Within ML-r²SCAN, monoclinic In2Sb2C4N2H16S7 (space group No. 15) is found to have a clamped-ion permittivity ε_∞ computed with the r2SCAN functional of 4.2.